Machine-learning estimates, not calculations

ML-r2SCAN+rVV10 predicts that cubic Ir3Ge7(100) with a cubic ScPt3(100) overlayer has an ideal work of separation (W_sep) of 3.34 J m⁻².
ML-r2SCAN+rVV10 gives cubic Nb(110) with a tetragonal Nb5Se4(100) overlayer an ideal work of separation (W_sep) of 1.92 J m⁻².
ML-r2SCAN+rVV10 predicts that tetragonal Nb4N5(100) with a tetragonal Ti5Se4(110) overlayer has an ideal work of separation (W_sep) of 1.69 J m⁻².
ML-r2SCAN+rVV10 gives orthorhombic InI(010) with a rhombohedral YOF(0001) overlayer an ideal work of separation (W_sep) of 0.27 J m⁻².
ML-r2SCAN+rVV10 gives Fddd TiSi2(001) on I4/mmm La2BiO2(103) an ideal work of separation (W_sep) of 1.6 J m⁻².
ML-r2SCAN+rVV10 predicts that orthorhombic IrGe(011) with an orthorhombic Co2Si(100) overlayer has an ideal work of separation (W_sep) of 3.56 J m⁻².
ML-r2SCAN+rVV10 gives Pnma Sr2Sn(001) on Pnma CaSnO3(010) an ideal work of separation (W_sep) of 1.93 J m⁻².
ML-r2SCAN+rVV10 gives Mg(0001) on Li-ended LiAlO2(101) (γ-LiAlO2 structure) (remark: this method failed a lab check: a work of adhesion's change between two substrates) a separation work of 0.59 J m⁻².
ML-r2SCAN+rVV10 gives orthorhombic KO(010) with a cubic ScPt(110) overlayer (remark: this method failed a lab check: work of separation) an ideal work of separation (W_sep) of 1.05 J m⁻².
ML-r2SCAN+rVV10 predicts that I41/amd Sn(110) on I-42m Ag2BaGeS4(110) (remark: this method failed a lab check: work of separation) has an ideal work of separation (W_sep) of 1.05 J m⁻².
ML-r2SCAN+rVV10 predicts that P6422 TaSi2(0001) on P4/mmm Ba2Nb5O9(001) has an ideal work of separation (W_sep) of 1.9 J m⁻².
ML-r2SCAN+rVV10 predicts that trigonal HfS2(0001) with a cubic InAs(110) overlayer has an ideal work of separation (W_sep) of 0.22 J m⁻².
ML-r2SCAN+rVV10 gives Mo(110)/C(001) (diamond structure) (remark: this method failed its lab check) a separation work of 4.22 J m⁻².
ML-r2SCAN+rVV10 predicts that cubic ErAs(100) with a cubic ScAl3(100) overlayer has an ideal work of separation (W_sep) of 1.78 J m⁻².
ML-r2SCAN+rVV10 gives cubic Co2FeAl(111) with a W(111) (Im-3m) overlayer an ideal work of separation (W_sep) of 5.2 J m⁻².
ML-r2SCAN+rVV10 gives Cmmm Ta5B6(010) on Pm-3m CoAl(100) an ideal work of separation (W_sep) of 6.49 J m⁻².
ML-r2SCAN+rVV10 gives cubic CaS(100) with a cubic TiPtSn(100) overlayer an ideal work of separation (W_sep) of 0.81 J m⁻².
ML-r2SCAN+rVV10 gives P-3m1 ZrS2(0001) on P42/mmc PtS(110) an ideal work of separation (W_sep) of 0.61 J m⁻².
ML-r2SCAN+rVV10 gives P4/mbm RbAlF4(100) on Pmn21 Cu3PSe4(110) an ideal work of separation (W_sep) of 0.29 J m⁻².
ML-r2SCAN+rVV10 gives cubic ZnS(100) with a cubic KNiF3(100) overlayer an ideal work of separation (W_sep) of 0.91 J m⁻².
ML-r2SCAN+rVV10 predicts that Cmce FeSi2(010) on Pnma NdBO3(101) has an ideal work of separation (W_sep) of 0.88 J m⁻².
ML-r2SCAN+rVV10 gives trigonal CaI2(0001) with a tetragonal Ba2CaWO6(101) overlayer an ideal work of separation (W_sep) of 0.3 J m⁻².
ML-r2SCAN+rVV10 gives rhombohedral KErS2(0001) with a monoclinic TaSe3(001) overlayer (remark: this method failed a lab check: work of separation) an ideal work of separation (W_sep) of 0.37 J m⁻².
ML-r2SCAN+rVV10 predicts that tetragonal WSi2(001) with an orthorhombic CaTi2O4(021) overlayer has an ideal work of separation (W_sep) of 3.07 J m⁻².